Values estimated by a neural network for possibly hypothetical materials (not calculations)

Sr3In2Al2 in C2/m; ML-r2SCAN meta-GGA; atomization energy per atom: 2.90 eV atom⁻¹
BaSc3InO2 in P4/nmm; ML-r2SCAN meta-GGA; atomization energy per atom: 5.20 eV atom⁻¹
C18H17PO in P-1, #2; ML-r2SCAN+rVV10; atomization energy per atom: 5.09 eV atom⁻¹
TcLiCsBr6 in P312, #149; ML-r2SCAN+rVV10; atomization energy per atom: 3.11 eV atom⁻¹
Pt4Ni13Cu3Co3 in C2/m, #12; ML-r2SCAN meta-GGA; atomization energy per atom: 4.76 eV atom⁻¹
SnPbLaGe in Pmmm, #47; ML-r2SCAN meta-GGA; atomization energy per atom: 3.94 eV atom⁻¹
Al6Lu17SbO36 in P1, #1; ML-r2SCAN meta-GGA; atomization energy per atom: 6.94 eV atom⁻¹
Nb2NiCaBa2O9 in P-3m1, #164; ML-r2SCAN meta-GGA; atomization energy per atom: 6.22 eV atom⁻¹
Au4Pd6Ba in P-6m2, #187; ML-r2SCAN meta-GGA; atomization energy per atom: 3.94 eV atom⁻¹
Ni2CuTa4C5 in R-3m, #166; ML-r2SCAN meta-GGA; atomization energy per atom: 7.22 eV atom⁻¹
Ga2MgSiN4 in P2_1, #4; ML-r2SCAN meta-GGA; atomization energy per atom: 4.90 eV atom⁻¹
LaSrNaBr6 in P-31c, #163; ML-r2SCAN+rVV10; atomization energy per atom: 3.97 eV atom⁻¹
PdPbO3 in P-1; ML-r2SCAN meta-GGA; atomization energy per atom: 3.89 eV atom⁻¹
PaO4Bi in P-1, #2; ML-r2SCAN meta-GGA; atomization energy per atom: 6.15 eV atom⁻¹
CsLiScCl6 in C2; ML-r2SCAN+rVV10; atomization energy per atom: 3.72 eV atom⁻¹
La3Ge6N11 in P4bm, #100; ML-r2SCAN meta-GGA; atomization energy per atom: 5.08 eV atom⁻¹
Na2BaThF8 in I-4m2; ML-r2SCAN meta-GGA; atomization energy per atom: 5.34 eV atom⁻¹
GaTlCs2O4 in I-4, #82; ML-r2SCAN meta-GGA; atomization energy per atom: 3.73 eV atom⁻¹
La2YZn3Cu6 in Pmma; ML-r2SCAN meta-GGA; atomization energy per atom: 3.56 eV atom⁻¹
Ga3Tl4 in C2/m, #12; ML-r2SCAN meta-GGA; atomization energy per atom: 2.31 eV atom⁻¹
CdTiSiO5 in Cmce; ML-r2SCAN meta-GGA; atomization energy per atom: 5.76 eV atom⁻¹
MgCuPO5H in P2_12_12_1, #19; ML-r2SCAN meta-GGA; atomization energy per atom: 4.90 eV atom⁻¹
HfBi15O24 in C2, #5; ML-r2SCAN meta-GGA; atomization energy per atom: 4.19 eV atom⁻¹
Au5Ac in P6/mmm, #191; ML-r2SCAN meta-GGA; atomization energy per atom: 3.98 eV atom⁻¹
Sn2ZnAl4BeAs8 in R-3m, #166; ML-r2SCAN meta-GGA; atomization energy per atom: 3.44 eV atom⁻¹
CsHS6 in P-1, #2; ML-r2SCAN+rVV10; atomization energy per atom: 2.99 eV atom⁻¹
Au8Pb6Pt2Pd6Hf3 in R-3m, #166; ML-r2SCAN meta-GGA; atomization energy per atom: 4.33 eV atom⁻¹
GaTe2MoAs2 in Pm, #6; ML-r2SCAN+rVV10; atomization energy per atom: 3.52 eV atom⁻¹
VSm2S4 in Imma, #74; ML-r2SCAN+rVV10; atomization energy per atom: 5.72 eV atom⁻¹
InMgCr2N in F-43m, #216; ML-r2SCAN meta-GGA; atomization energy per atom: 3.47 eV atom⁻¹
AlCu3Mn4 in Cm, #8; ML-r2SCAN meta-GGA; atomization energy per atom: 3.60 eV atom⁻¹
RhTa6Sb2 in P-62m, #189; ML-r2SCAN meta-GGA; atomization energy per atom: 6.63 eV atom⁻¹